{"formula": "crystalline Ti3TaC4 on amorphous HfSiO4", "xc": "ML-r²SCAN", "remark": "a learned potential made the glass", "W_sep (unrelaxed) [J/m^2]": 0.99}
{"formula": "SnAs₄Se₇", "sg": "P-3m1", "case": "point defect V_Se, in the growth regime where the defect forms most readily", "xc": "ML-r²SCAN+rVV10 with HSE06 band edges", "remark": "further charges may be stable", "formation energy (EF = Eg/2) [eV]": 0.76}
{"formula": "P (010) grown on SrBi₂O₄ (100)", "xc": "ML-r²SCAN+rVV10", "remark": "this method failed a lab check", "work of separation per unit area [J/m^2]": 0.28}
{"formula": "Rb₂GeS₃", "sg": "C2/m", "case": "point defect V_S (q = 0), sulfur-rich environment", "xc": "ML-r²SCAN+rVV10", "E_form [eV]": 1.63}